ML estimates for materials that may not exist (not calculations)

NNiB in Cmcm, orthorhombic / ML-DFT (r2SCAN) / shear modulus G 79 GPa
bilayer FeBr / ML-r2SCAN+rVV10 (remark: this method failed a lab check) / separation work 0.240 J m-2